Surrogate-model predictions

With ML-estimated r²SCAN+rVV10, we obtain for rhombohedral Y<sub>2</sub>C(10-14) deposited on orthorhombic MgSiN<sub>2</sub>(010) (remark: this method failed a lab check: work of separation) a W<sub>sep</sub> of 2.88 J/m².

Calculations on monoclinic Pb<sub>2</sub>O<sub>3</sub>(10-1) deposited on cubic TiCoSb(110) with ML-estimated r²SCAN+rVV10 yield a W<sub>sep</sub> of 3.68 J/m².

Calculations on cubic ZrIr<sub>3</sub>(100) deposited on tetragonal SrMoO<sub>4</sub>(001) with ML-estimated r²SCAN+rVV10 (remark: this method failed a lab check: work of separation) yield a W<sub>sep</sub> of 1.71 J/m².

With ML-estimated r²SCAN+rVV10, we obtain for cubic Ag(100) deposited on rhombohedral Tl<sub>2</sub>O(0001) (remark: this method failed a lab check: work of separation) a W<sub>sep</sub> of 0.97 J/m².

With ML-estimated r²SCAN+rVV10, we obtain for orthorhombic Nb<sub>5</sub>B<sub>6</sub>(010) deposited on tetragonal Na<sub>4</sub>OI<sub>2</sub>(001) (remark: this method failed a lab check: work of separation) a W<sub>sep</sub> of 0.68 J/m².

Calculations on hexagonal WN(10-10) deposited on cubic PbS(100) with ML-estimated r²SCAN+rVV10 (remark: this method failed a lab check: work of separation) yield a W<sub>sep</sub> of 0.76 J/m².

With ML-estimated r²SCAN+rVV10, we obtain for cubic Ir(111) deposited on orthorhombic Cu<sub>2</sub>ZnSiS<sub>4</sub>(010) (remark: this method failed a lab check: work of separation) a W<sub>sep</sub> of 1.6 J/m².

With ML-estimated r²SCAN+rVV10, we obtain for hexagonal La(0001) deposited on trigonal PtTe<sub>2</sub>(0001) a W<sub>sep</sub> of 1.92 J/m².

With ML-estimated r²SCAN+rVV10, we obtain for I-42m Cu2ZnGeS4(110) on P21/m ZrSe3(001) a W<sub>sep</sub> of 0.3 J/m².

Calculations on hexagonal Tm(0001) deposited on trigonal PtS<sub>2</sub>(0001) with ML-estimated r²SCAN+rVV10 (remark: this method failed a lab check: work of separation) yield a W<sub>sep</sub> of 3.21 J/m².

With ML-estimated r²SCAN+rVV10, we obtain for cubic V<sub>3</sub>Ge(100) deposited on tetragonal PrOBr(001) (remark: this method failed a lab check: work of separation) a W<sub>sep</sub> of 0.55 J/m².

With ML-estimated r²SCAN+rVV10, we obtain for orthorhombic Cr<sub>3</sub>C(010) deposited on orthorhombic Cr<sub>3</sub>C<sub>2</sub>(001) a W<sub>sep</sub> of 5.9 J/m².